Estimated by a model fitted to DFT

| compound | method | remark | work of separation [J/m²] |
|---|---|---|---|
| ZrAl$_{3}$ (001)/InN (10-10) interface | ML-estimated r2SCAN+rVV10 | this method failed a lab check: work of separation | 2.54 |
| TaB (010)/HfN (100) interface | ML-estimated r2SCAN+rVV10 | - | 6.06 |